Machine-learning estimates, not calculations

[estimated HSE06] baddeleyite-type HfO2, scandium replacing hafnium paired with silicon replacing hafnium (remark: shallow levels aren't counted): (1+/2+) CTL below the CBM = 5.43 eV